Machine-learning estimates, not calculations

When Im3̄m K(110) on a Fm3̄m Al(110) substrate is calculated with estimated r2SCAN+rVV10, the work of separation W_sep is 0.79 J/m². We ran estimated r2SCAN+rVV10 on P6₃/m Nb₃S₄(101̄0) on a Pnma CuSbS₂(001) substrate (remark: this method failed a lab check: work of separation) and found that its work of separation W_sep is 1.23 J/m². We ran estimated r2SCAN+rVV10 on Fm3̄m TiC(100) on a Cmcm BaZnOS(010) substrate (remark: this method failed a lab check: work of separation) and found that its work of separation W_sep is 0.43 J/m². We ran estimated r2SCAN+rVV10 on Fm3̄m Au(111) on a Pm3̄m VIr₃(110) substrate and found that its work of separation W_sep is 3.26 J/m². We ran estimated r2SCAN+rVV10 on P-3m1 Ta2C(0001) on P63mc CdS(0001)A (remark: this method failed a lab check: work of separation) and found that its work of separation W_sep is 3.21 J/m². We ran estimated r2SCAN+rVV10 on I4₁md NbP(001) on a Fm3̄m LaTe(100) substrate and found that its work of separation W_sep is 2.32 J/m². We ran estimated r2SCAN+rVV10 on I4/mcm CuAl₂(101) on an I4/mmm TiAl₃(001) substrate and found that its work of separation W_sep is 2.96 J/m². We ran estimated r2SCAN+rVV10 on R3̄c Zr₃O(101̄1) on a P6/mmm LaGa₂(101̄1) substrate and found that its work of separation W_sep is 2.17 J/m². When P6₃/mcm Ti₅Si₃(0001) on a P6₃/mmc Dy(0001) substrate is calculated with estimated r2SCAN+rVV10, the work of separation W_sep is 2.98 J/m². When I4/mcm Ta₂Ni(211) on a P6₃/mmc Pt₂B(0001) substrate is calculated with estimated r2SCAN+rVV10, the work of separation W_sep is 4.88 J/m². When the HfN(001) (rock salt type)–Hf(0001) interface is calculated with estimated r2SCAN+rVV10 (remark: this method has passed no lab check, and failed one on pairs that react), the work of separation W_sep is 2.97 J/m². We ran estimated r2SCAN+rVV10 on P3̄m1 Ni₂In₃(0001) on a Fm3̄m TaC(100) substrate and found that its work of separation W_sep is 1.35 J/m². When the B-terminated ScB₂(112̄1) (aluminium diboride type)–Ce(111) interface is calculated with estimated r2SCAN+rVV10 (remark: this method has passed no lab check, and failed one on pairs that react), the work of separation W_sep is 4.02 J/m². When the NbN(110) (rock salt type)–Co(0001) interface is calculated with estimated r2SCAN+rVV10 (remark: this method has passed no lab check, and failed one on pairs that react), the work of separation W_sep is 3.79 J/m². We ran estimated r2SCAN+rVV10 on Pm3̄n Mo₃Ge(110) on a P6₃/mmc Ti(0001) substrate and found that its work of separation W_sep is 5.19 J/m². When P6222 TaGe2(10-10) on Cc Cu2GeSe3(010) is calculated with estimated r2SCAN+rVV10 (remark: this method failed a lab check: work of separation), the work of separation W_sep is 1.65 J/m². When P4̄3m Cu₃NbS₄(110) on a P4̄m2 InGaP₂(112) [zincblende (110)] substrate is calculated with estimated r2SCAN+rVV10, the work of separation W_sep is 0.89 J/m². When Pm3̄m TbHg(110) on a P6̄2m TaN(101̄1) substrate is calculated with estimated r2SCAN+rVV10, the work of separation W_sep is 2.87 J/m². When R32 Ni3Se2(01-12) on I41/amd ThCl4(101) is calculated with estimated r2SCAN+rVV10 (remark: this method failed a lab check: work of separation), the work of separation W_sep is 0.32 J/m². When the PdSi(111) (MnP type)–Mg(0001) interface is calculated with estimated r2SCAN+rVV10 (remark: this method has passed no lab check, and failed one on pairs that react), the work of separation W_sep is 2.12 J/m². When Fm-3m Pt(111) on Cmcm Ca3VN3(100) is calculated with estimated r2SCAN+rVV10 (remark: this method failed a lab check: work of separation), the work of separation W_sep is 2.11 J/m². We ran estimated r2SCAN+rVV10 on R-3m Y2C(0001) on P42/mnm TiO2(101) (remark: this method failed a lab check: work of separation) and found that its work of separation W_sep is 2.9 J/m². We ran estimated r2SCAN+rVV10 on P6̄m2 WC(101̄0) on a Cmce Ba₂PdF₆(100) substrate (remark: this method failed a lab check: work of separation) and found that its work of separation W_sep is 1 J/m². When P3̄1m Ta₂N(101̄0) on a F4̄3m CdSe(110) substrate is calculated with estimated r2SCAN+rVV10 (remark: this method failed a lab check: work of separation), the work of separation W_sep is 1.75 J/m².